Estimated by a model fitted to DFT

[ML-predicted r2SCAN+rVV10] Ta5Ge3(101) [I4/mcm] grown on Ag(111) [Fm-3m]: work of separation = 2.44 J/m²
[ML-predicted r2SCAN+rVV10] Mg2PN3(100) [Cmc21] grown on BaGeO3(001) [P212121]: work of separation = 1.16 J/m²
[ML-predicted r2SCAN+rVV10] Co(100) [Fm-3m] grown on BaTiO3(100) [P4mm] (remark: this method failed a lab check: work of separation): work of separation = 2.05 J/m²
[ML-predicted r2SCAN+rVV10] P21/m Ta2Se3(10-1) on P-3m1 Li2CeP2(0001) (remark: this method failed a lab check: work of separation): work of separation = 0.41 J/m²
[ML-predicted r2SCAN+rVV10] Pd(100) [Fm-3m] grown on NbN(100) [Fm-3m]: work of separation = 3.11 J/m²
[ML-predicted r2SCAN+rVV10] MgAu(100) [Pm-3m] grown on SiGe(110) [F-43m] (remark: this method failed a lab check: work of separation): work of separation = 2.03 J/m²
[ML-predicted r2SCAN+rVV10] TaIr3(111) [Pm-3m] grown on RuAl2(101) [Fddd] (remark: this method failed a lab check: work of separation): work of separation = 5.01 J/m²
[ML-predicted r2SCAN+rVV10] KInTe2(110) [I4/mcm] grown on CsS(011) [Immm]: work of separation = 0.25 J/m²
[ML-predicted r2SCAN+rVV10] Fm-3m TiC(100) on I-42d MgSiAs2(101) (remark: this method failed a lab check: work of separation): work of separation = 0.98 J/m²
[ML-predicted r2SCAN+rVV10] Y2BiO2(001) [I4/mmm] grown on LaMg3(100) [Fm-3m]: work of separation = 2.24 J/m²
[ML-predicted r2SCAN+rVV10] Ba3P14(010) [P21/c] grown on InGaN2(010) [Pmc21] [wurtzite (10-10)]: work of separation = 1.15 J/m²
[ML-predicted r2SCAN+rVV10] δ-MoN-structured MoN(10−11)/Ru(0001) interface (remark: this method has passed no lab check, and failed one on pairs that react): work of separation = 4.05 J/m²
[ML-predicted r2SCAN+rVV10] YbSi2(10-11) [P6/mmm] grown on Ba2Nb5O9(001) [P4/mmm]: work of separation = 1.08 J/m²
[ML-predicted r2SCAN+rVV10] Fd-3m YIr2(110) on Fm-3m PtIn2(110): work of separation = 2.98 J/m²
[ML-predicted r2SCAN+rVV10] Al2O3(100) [C2/m] grown on Ba3Nb2O8(01-15) [R-3m]: work of separation = 1.14 J/m²
[ML-predicted r2SCAN+rVV10] CoGa3(001) [P42/mnm] grown on PbF4(001) [I4/mmm] (remark: this method failed a lab check: work of separation): work of separation = 5.97 J/m²
[ML-predicted r2SCAN+rVV10] TiAl(001) [P4/mmm] grown on NbN(10-11) [P-6m2]: work of separation = 4.29 J/m²
[ML-predicted r2SCAN+rVV10] P-6m2 WC(10-10) on P42/mnm MnF2(100) (remark: this method failed a lab check: work of separation): work of separation = 0.63 J/m²
[ML-predicted r2SCAN+rVV10] Cmc21 Cs2Se3(010) on Fm-3m KI(100): work of separation = 0.19 J/m²
[ML-predicted r2SCAN+rVV10] Y4C5(010) [Pbam] grown on VIr3(100) [Pm-3m]: work of separation = 4.34 J/m²
[ML-predicted r2SCAN+rVV10] Sc2Si2O7(110) [C2/m] grown on BaAl2O4(0001) [P6322]: work of separation = 1.52 J/m²
[ML-predicted r2SCAN+rVV10] RuAl(100) [Pm-3m] grown on CaO(100) [Fm-3m] (remark: this method failed a lab check: work of separation): work of separation = 1.74 J/m²
[ML-predicted r2SCAN+rVV10] Cu(110) [Fm-3m] grown on YMg(110) [Pm-3m]: work of separation = 2.72 J/m²
[ML-predicted r2SCAN+rVV10] Si-terminated 312 MAX-structured Ti3SiC2(0001)/Hf(0001) interface (remark: this method has passed no lab check, and failed one on pairs that react): work of separation = 4.42 J/m²
[ML-predicted r2SCAN+rVV10] Nb(100) [Im-3m] grown on NdBO3(101) [Pnma] (remark: this method failed a lab check: work of separation): work of separation = 1.32 J/m²
[ML-predicted r2SCAN+rVV10] C2/m TaSb2(001) on I41/a BaWO4(101) (remark: this method failed a lab check: work of separation): work of separation = 1.45 J/m²
[ML-predicted r2SCAN+rVV10] CuAl2(110) [I4/mcm] grown on TiNiSn(110) [F-43m] (remark: this method failed a lab check: work of separation): work of separation = 2.77 J/m²
[ML-predicted r2SCAN+rVV10] Pt(111) [Fm-3m] grown on W5Si3(101) [I4/mcm]: work of separation = 4.77 J/m²
[ML-predicted r2SCAN+rVV10] NiMnSb(110) [F-43m] grown on AgGaSe2(101) [I-42d] (remark: this method failed a lab check: work of separation): work of separation = 1.15 J/m²
[ML-predicted r2SCAN+rVV10] P63/mmc Ti2InN(0001) on R-3m MgAl2Se4(0001) (remark: this method failed a lab check: work of separation): work of separation = 1.28 J/m²
[ML-predicted r2SCAN+rVV10] Rh(111) [Fm-3m] grown on YSi2(103) [I41/amd]: work of separation = 4.04 J/m²
[ML-predicted r2SCAN+rVV10] P63/mmc TaS2(0001) on I41/amd TiO2(101) (remark: this method failed a lab check: work of separation): work of separation = 0.29 J/m²